Estimates, from a fitted model

Columns: ML-estimated band gap [electron-volts]; ML-estimated volume per atom [Å³]
Ba2GeS2O2 is 3.79, 22
Dy2CoMnO6 is 1.44, 11.0
BaGdNaS2.7Se0.3 is 3.26, 26
Li2Cu5Ge4O14 is 2.92, 11.3
TmNaSiO4 is 6.58, 12.6
Gd2LiO6Te (P21/c) is 4.47, 12.1
Nd2Hf0.9Zr0.1S5 is 1.53, 21
Sb2S1.8Se1.2 is 1.39, 25
K2Cd3(HfS4)2 is 2.60, 26
KDyZnSe3 is 2.51, 27
CsPbI2.33Br0.67 is 1.97, 44
Si0.6Ir0.4O2 is 1.46, 11.0
In6Ni0.7S6.3 is 1.07, 23
YPbO2Br (I4/mmm) is 3.50, 19.8
MnNi2Se2S6O is 1.36, 21
NiK2Se2 is 1.37, 28
scandium orthoarsenate is 5.57, 11.3
Ba2Mn0.85W0.15Ag1.86Se2O2 (I4/mmm) is 1.20, 20
Hg2GaSbCl4 is 2.68, 29
Rb2Cd3Si1.84Sn0.16S8 is 3.15, 26
Cs2Sn3I8 is 2.10, 43
S0.9Se0.1 is 2.42, 26
CaMg2CoN3 is 1.23, 13.3
Nb4Cs3H9S6O28 is 3.95, 14.0
Pr3Nb0.55Ta0.45O7 (Cmcm) is 3.73, 14.6
Bi2LaBrO4 (P4/mmm) is 2.22, 18.2
AgBr0.94I0.06 is 2.50, 25
In1.6Cu0.13Se2.87 is 1.34, 28
CsPH2S4 is 3.76, 24
YAgRb2I6 (P2_1/c) is 3.15, 41
Cs0.8Na0.2K2Sb is 1.03, 41
SmErSe3 is 1.53, 25